Machine-learning estimates, not calculations

ML-HSE predicts that a Ga–P defect pair (Ga<sub>Ge</sub>–P<sub>Ge</sub>) in zincblende Si<sub>0.5</sub>Ge<sub>0.5</sub> (#216) (chemically ordered alloy) has a binding energy (positive if they attract) (between neutral defects) of 1.44 eV. estimated HSE predicts that an Al–Fe defect pair (Al<sub>Si</sub>–Fe<sub>i</sub>) in β-silicon nitride has a binding energy (positive if they attract) (Al_Si(0) + Fe_i(+2) → Al_Si–Fe_i(+2)) of 1.5 eV. ML-HSE predicts that a Be–Be defect pair (Be<sub>Al</sub>–Be<sub>Al</sub>) in α-alumina (remark: shallow levels aren't counted) has a transition level above valence band (+2/+1) of 0.52 eV. estimated HSE predicts that a C–F defect pair (C<sub>O</sub>–F<sub>O</sub>) in cassiterite (tin dioxide) has a binding energy (positive if they attract) (between neutral defects) of 1.46 eV. ML-predicted HSE predicts that a B–Ti defect pair (B<sub>Zr</sub>–Ti<sub>Zr</sub>) in monoclinic zirconia has a binding energy (positive if they attract) (B_Zr(-2) + Ti_Zr(-1) → B_Zr–Ti_Zr(-3)) of 0.1 eV. ML-predicted HSE predicts that a vacancy–N defect pair (Vac<sub>Ge</sub>–N<sub>i</sub>) in germanium has a binding energy (positive if they attract) (v_Ge(0) + N_i(+1) → v_Ge–N_i(+1)) of 2.08 eV. ML-estimated HSE gives the Li–vacancy pair moving on the Si sublattice in 4H-silicon carbide (#186) (charge state +1) a migration barrier of 4.5 eV. surrogate HSE predicts that a Sb–Ti defect pair (Sb<sub>Zn</sub>–Ti<sub>Zn</sub>) in zinc oxide has a binding energy (positive if they attract) (Sb_Zn(+1) + Ti_Zn(+1) + e⁻ → Sb_Zn–Ti_Zn(+1)) of 0.02 eV. ML-estimated HSE gives a P–vacancy defect pair (P<sub>O</sub>–Vac<sub>O</sub>) in monoclinic hafnium oxide (#14) a binding energy (positive if they attract) (Fermi level at the conduction band's bottom) of 0.19 eV. estimated HSE gives a Ga–I defect pair (Ga<sub>Hf</sub>–I<sub>O</sub>) in hafnium silicate (#141) a binding energy (positive if they attract) (Ga_Hf(-1) + I_O(+1) → Ga_Hf–I_O(0)) of 1.62 eV. ML-estimated HSE predicts that an Ag–F defect pair (Ag<sub>Si</sub>–F<sub>O</sub>) in quartz (silica) (#154) (remark: shallow levels aren't counted) has a transition level above valence band (-1/-2) of 3.76 eV. surrogate HSE predicts that a Zn–vacancy defect pair (Zn<sub>Zr</sub>–Vac<sub>Hf</sub>) in ordered Hf<sub>0.5</sub>Zr<sub>0.5</sub>O<sub>2</sub> (#7) (chemically ordered alloy) (remark: shallow levels aren't counted) has a transition level above valence band (0/-1) of 1.31 eV. ML-predicted HSE gives a Be–Cl defect pair (Be<sub>Mo</sub>–Cl<sub>i</sub>) in 2H-molybdenum disulfide (#194) (remark: shallow levels aren't counted) a transition level above valence band (-1/-2) of 0.91 eV. surrogate HSE gives Cu on La's site next to Te on O's site in hexagonal La2O3 (P-3m1) (remark: shallow levels aren't counted) a transition level above valence band (+6/+4) of 0.66 eV. estimated HSE predicts that Ag on Zn's site next to Si on In's site in InGaZnO4 (P2/m) (an ordered alloy) has a binding energy (positive if they attract) (Ag_Zn(0) + Si_In(+1) → Ag_Zn–Si_In(+1)) of 0.41 eV. ML-r²SCAN predicts that the Ba–vacancy pair moving on the Pt sublattice in platinum has a migration barrier of 2.18 eV.